Estimates, from a fitted model

SnCuCoS₄ -> ML-estimated fundamental band gap: 0.80 electron-volts
Datasheet — LaNaO₃
ML-estimated fundamental band gap ........ 3.95 eV
> what's the room-temperature ML-estimated E_g of Al0.76In0.24N?
3.90 electron volts
ZnPd₀.₈Cu₀.₂Pt₂O₆ -> ML-estimated E_g: 2.1 electronvolts
In contrast, Rb₀.₂₅Cs₀.₇₅LiMoO₄ has an ML-estimated band gap of 4.25 electron volts.
Tl₉Sb₅P₆S₂₆ is known to have a room-temperature ML-estimated fundamental gap of 2.5 eV.
One useful number: Zr0.81Ti0.19S3 has an ML-estimated band gap of 1.93 eV.
Nominal ML-estimated band-gap energy of BaCu₂Ge₀.₄Sn₀.₆S₄: 2.12 eV